Formula, Method, Remark, Work of separation [J/m²]
WSi2(001) (I4/mmm) covered by TiAl(101) (P4/mmm), ML-r2SCAN+rVV10, this method failed a lab check, 3.81
Li2Se(110) (Fm-3m) covered by RbBr(110) (Fm-3m), ML-r2SCAN+rVV10, this method failed a lab check, 0.36
P63/mmc MoSe2(0001) on P63/m Nb3Te4(10-10), ML-r2SCAN+rVV10, this method failed a lab check, 0.58
SrTiN2(001) (P4/nmm) covered by SrWO4(101) (I41/a), ML-r2SCAN+rVV10, this method failed a lab check, 0.88
RbH(110) (Fm-3m) covered by PrMg2(110) (Fd-3m), ML-r2SCAN+rVV10, this method failed a lab check, 0.83
I41/amd WB(001) on P4/nmm SnO(001), ML-r2SCAN+rVV10, this method failed a lab check, 1.20
PdCoO2(01-12) (R-3m) covered by RuO2(100) (P42/mnm), ML-r2SCAN+rVV10, this method failed a lab check, 1.75
TiSi2(001) (Cmcm) covered by Y5Ge3(10-10) (P63/mcm), ML-r2SCAN+rVV10, this method failed a lab check, 2.65
InGaO3(0001) (P63/mmc) covered by SrIn2O4(100) (Pnma), ML-r2SCAN+rVV10, this method failed a lab check, 2.05
Mo2B(001) (I4/mcm) covered by Na2Te(111) (Fm-3m), ML-r2SCAN+rVV10, this method failed a lab check, 1.20
BeTe(100) (F-43m) covered by SrF2(110) (Fm-3m), ML-r2SCAN+rVV10, this method failed a lab check, 1.01
P42/mnm MnF2(100) on P3121 Te(10-10), ML-r2SCAN+rVV10, this method failed a lab check, 0.28
Cu(111) (Fm-3m) covered by NiSb(0001) (P63/mmc), ML-r2SCAN+rVV10, this method failed a lab check, 3.08
Ru(0001) (P63/mmc) covered by InSe(0001) (R3m), ML-r2SCAN+rVV10, this method failed a lab check, 1.35
Fm-3m KBr(100) on P6/mmm YSi2(10-11), ML-r2SCAN+rVV10, this method failed a lab check, 0.37
NaMgAs(001) (P4/nmm) covered by YNiSb(110) (F-43m), ML-r2SCAN+rVV10, this method failed a lab check, 0.75
BaMg2Bi2(0001) (P-3m1) covered by Nb3Te(100) (Pm-3n), ML-r2SCAN+rVV10, this method failed a lab check, 1.73
CaBr2(100) (Pnnm) covered by Ca4Sb2O(001) (I4/mmm), ML-r2SCAN+rVV10, this method failed a lab check, 0.32
IrP3(110) (Im-3) covered by ThTe(111) (Pm-3m), ML-r2SCAN+rVV10, this method failed a lab check, 3.22
"Ni2Ge(100) (Pnma) covered by MgO(100) (Fm-3m), lattice match 2", ML-r2SCAN+rVV10, this method failed a lab check, 1.26
Li2S(111) (Fm-3m) covered by Hf3AlN(001) (Cmcm), ML-r2SCAN+rVV10, this method failed a lab check, 0.77
CdTe(110) (F-43m) covered by NbAs(103) (I41md), ML-r2SCAN+rVV10, this method failed a lab check, 0.64
P-6m2 MoC(11-20) on R-3m LiPb(01-12), ML-r2SCAN+rVV10, this method failed a lab check, 2.12
BaZrO3(100) (Pm-3m) covered by Ru4Si3(001) (Pnma), ML-r2SCAN+rVV10, this method failed a lab check, 1.59
P42/nmc HfO2(100) on R-3c TeO3(0001), ML-r2SCAN+rVV10, this method failed a lab check, 2.24
Ga2O3(0001) (R-3c) covered by GaS(0001) (P63/mmc), ML-r2SCAN+rVV10, this method failed a lab check, 0.40
InP(110) (F-43m) covered by Cu2CdSnTe4(001) (I-42m), ML-r2SCAN+rVV10, this method failed a lab check, 0.55
"R-3m NaYS2(0001) on Pm-3m YAg(110), fit 3", ML-r2SCAN+rVV10, this method failed a lab check, 0.78
ZrSe3(001) (P21/m) covered by KSmS2(10-14) (R-3m), ML-r2SCAN+rVV10, this method failed a lab check, 0.34
Fm-3m Fe3Al(111) on P6/mmm TaB2(0001), ML-r2SCAN+rVV10, this method failed a lab check, 4.67
"La2O2S(0001) (P-3m1) covered by TlBr(110) (Pm-3m), lattice match 3", ML-r2SCAN+rVV10, this method failed a lab check, 0.47
Fm-3m KCl(100) on Fm-3m ErAs(100), ML-r2SCAN+rVV10, this method failed a lab check, 0.45